Machine-learning estimates, not calculations

Compound  Theory  Remark  Result
Pmmn Cu3Al(001) on P6/mmm CoSn(10-10)  ML-predicted r2SCAN+rVV10  -  work of interfacial separation 3.38 J m⁻²
Ag(110) on top of PrOBr(001)  ML-predicted r2SCAN+rVV10  this method failed a lab check: work of separation  work of interfacial separation 0.41 J m⁻²
Ca3BiN(100) on top of BAs(100)  ML-predicted r2SCAN+rVV10  -  work of interfacial separation 2.14 J m⁻²
PrBr3(10-10) on top of MoSe2(0001)  ML-predicted r2SCAN+rVV10  -  work of interfacial separation 0.19 J m⁻²
P2/c LuTaO4(010) on Fm-3m Na2O(111)  ML-predicted r2SCAN+rVV10  -  work of interfacial separation 0.55 J m⁻²
Ru(10-10) on top of KN3(112)  ML-predicted r2SCAN+rVV10  this method failed a lab check: work of separation  work of interfacial separation 1 J m⁻²
VH2(110) on top of SiC(110) (F-43m)  ML-predicted r2SCAN+rVV10  this method failed a lab check: work of separation  work of interfacial separation 3.06 J m⁻²
Na2Te(111) on top of Li2S(111)  ML-predicted r2SCAN+rVV10  -  work of interfacial separation 0.3 J m⁻²
Pnma Fe3C(010) on Pnma CoB(001)  ML-predicted r2SCAN+rVV10  -  work of interfacial separation 4.78 J m⁻²
Ag(110) on top of triclinic HfZrO4(001) [baddeleyite (001)]  ML-predicted r2SCAN+rVV10  this method failed a lab check: work of separation  work of interfacial separation 0.83 J m⁻²
La(111) on IrO2(101) (rutile structure)  ML-predicted r2SCAN+rVV10  this method has passed no lab check, and failed one on pairs that react  work of separation (WoS) 5.14 J m⁻²
fcc Co(100) on top of BaMoO3(100)  ML-predicted r2SCAN+rVV10  -  work of interfacial separation 2.77 J m⁻²
MoGe2(001) on top of CuInO2(01-12)  ML-predicted r2SCAN+rVV10  this method failed a lab check: work of separation  work of interfacial separation 2.14 J m⁻²
Im-3m Mo(111) on I41/a SrAu2O4(110)  ML-predicted r2SCAN+rVV10  this method failed a lab check: work of separation  work of interfacial separation 4.64 J m⁻²
P-6m2 TaN(11-20) on F-43m InAs(111)A  ML-predicted r2SCAN+rVV10  this method failed a lab check: work of separation  work of interfacial separation 1.74 J m⁻²
Sn(100) on top of LiF(100)  ML-predicted r2SCAN+rVV10  this method failed a lab check: work of separation  work of interfacial separation 0.28 J m⁻²
Cs2PbCl6(111) on top of KPrS2(0001)  ML-predicted r2SCAN+rVV10  -  work of interfacial separation 0.56 J m⁻²
TiN(100) on top of TmTl(100)  ML-predicted r2SCAN+rVV10  -  work of interfacial separation 2.02 J m⁻²
Co2B(110) on top of TaO2(110)  ML-predicted r2SCAN+rVV10  -  work of interfacial separation 2.46 J m⁻²
Sc2C(0001) on top of CaCO3(10-11)  ML-predicted r2SCAN+rVV10  this method failed a lab check: work of separation  work of interfacial separation 1.06 J m⁻²
tetragonal YSi2(001) on top of BaTe(100)  ML-predicted r2SCAN+rVV10  this method failed a lab check: work of separation  work of interfacial separation 0.58 J m⁻²
Ba2HfS4(110) on top of Ba2ZnSb2(110)  ML-predicted r2SCAN+rVV10  -  work of interfacial separation 0.69 J m⁻²
Pd(100) on top of Ti6Ge5(011)  ML-predicted r2SCAN+rVV10  -  work of interfacial separation 4.45 J m⁻²
MgAl2O4(100) on top of Cs2O(10-14)  ML-predicted r2SCAN+rVV10  -  work of interfacial separation 1.26 J m⁻²